triclinic Br6 Cu1 Fr1 I1 in No. 1 by ML-r2SCAN+rVV10 → hole effective mass 5.8 m0
Mg3ZnHg2Te6 in Ima2 by ML-G0W0 with spin-orbit coupling → predicted band-gap energy 1.86 eV
monoclinic In1 N2 Na3 in No. 14 by ML-r2SCAN meta-GGA (remark: without LO-TO splitting) → top zone-centre optical mode 574 cm^-1
monoclinic Cu2 Ga1 In1 S2 Se2 in No. 5, substitutional Cr on the In site (Cr(In)), under the most favorable growth conditions for the defect by ML-r2SCAN+rVV10 with HSE06 band edges (remark: further charges may be stable) → formation energy ΔE_f with the Fermi level at the center of the bandgap 1.04 eV
TiCoSi in Pnma by ML-r2SCAN meta-GGA → electrical resistivity at 300 K 93 μΩ cm
orthorhombic La1 Mg1 Sb2 in No. 57 by ML-r2SCAN meta-GGA → bare plasma frequency ω_pl 2.97 eV
tetragonal N2 Zn1 Zr1 (001) surface in No. 141 by ML-r2SCAN meta-GGA → VBM depth below vacuum 4.01 eV
Pm-3m CsPbBr3(110) on Fm-3m Cu(100) by ML-r2SCAN+rVV10 (remark: this method failed a lab check) → ideal work of separation (W_sep) 0.85 J m⁻²
amorphous SiO2/HfO2 interface with 10.9×10¹⁴ germanium atoms per cm² added as an oxide layer by ML-r2SCAN meta-GGA (remark: a learned potential made the glass; this method failed a lab check; the HfO2 is largely crystalline) → ΔV_th -0.060 V
Ti2V(CO4)3 in R-3c by ML-r2SCAN+U → effective mass of electrons 5.6 m0
trigonal Cd2 O3 Sr1 (01-12) surface in No. 164 by ML-r2SCAN meta-GGA → VBM depth below vacuum 4.43 eV
BaHf0.75Zr0.25O3/Y0.5La0.5ScO3 heterojunction grown on SrTiO3(001) by an ML model of a dielectric-dependent hybrid+SOC (remark: this method failed a lab check) → valence band lineup (BaZr0.25Hf0.75O3 measured from La0.5Y0.5ScO3) -0.43 eV